Wherever a method is named below, the value is a machine-learned estimate of what it would give, not a calculation or measurement. Some random noise has been added.

If you need the binding energy (neutral pair relative to its separate neutral parts, positive if bound) for Sb on the N sublattice and Se on the N sublattice on neighbouring sites in bulk hexagonal BN, ML-predicted HSE06 gives about 0.8 eV.
Evaluating the total vacancy-dopant binding energy for a vacancy decorated with one Se and two Sb on adjacent substitutional sites in germanium (remark: all defects neutral) with ML-predicted HSE06 gives 5.3 eV.
ML-predicted r2SCAN work of separation (relaxed separated slabs minus the joined interface, per unit area, with the impurity on its preferred side) for Ag(001) deposited over H at an areal density of 9.2 nm^-2 on Ta-ended Ta2AlC(0001) (211 MAX structure) (remark: not checked against measurements): 1.4 J/m2.
Result for the NiAl(110)/WB(112) (α-MoB structure) interface after the addition of 12.1 atoms/nm² of Si (remark: not checked against measurements), ML-predicted r2SCAN level, interfacial work of separation: 1.9 J/m².
Next is the nearest-neighbour pair of a single Mo interstitial and interstitial Fe in Cu2O, where ML-predicted HSE06 puts the neutral binding energy (referenced to the two isolated neutral defects, positive if pairing is favoured) at 2.6 eV.
This section concerns a single Pd atom replacing Sn immediately neighbouring Bi on the Sn sublattice in SnO, whose pair binding energy (energy of the isolated neutral defects minus that of the neutral pair) in ML-predicted HSE06 is 1.1 eV.
Estimated pairwise binding energy for the nearest-neighbour configuration of a single vanadium atom replacing Si and Sb occupying one N site in β-Si3N4 (remark: all defects neutral) (ML-predicted HSE06): 1.08 eV.
Applied to zircon-type YVO4(100) covered first with P at 0.92 monolayer coverage and then with Au(111) (remark: this method failed a lab check: a work of adhesion's change between two substrates), ML-predicted r2SCAN+rVV10 gives the film-substrate work of separation (including relaxation, with the impurity remaining on the surface where it is more stable) as about 0.4 J/m2.
Here the incremental binding energy (separate cluster and interstitial minus the combined complex, all neutral) for a vacancy with three Sb on neighbouring lattice sites in germanium with a single vanadium interstitial attached is given by ML-predicted HSE06 as 2.0 eV.
